Estimates, from a fitted model

Columns: ML-estimated band gap [electron volts]; ML-estimated volume per atom [Å³ per atom]; ML-estimated coefficient of linear thermal expansion [10⁻⁶/K]
CdO0.05S0.95: 2.3 24.5 3.8
I41/amd YbV2SbO8: 2.6 12.61 5.7
TlIF4: 3.3 19.40 32
HoPd1.8Fe1.2S4: 1.0 18.49 10
Zn0.19Hg0.81Se: 0.42 27.3 4.8
Cd3As0.04P1.96: 0.57 23.4 13
Cr2Se2.7Te0.3: 0.72 19.92 11
AlMn2O6Ta: 3.4 10.73 7.3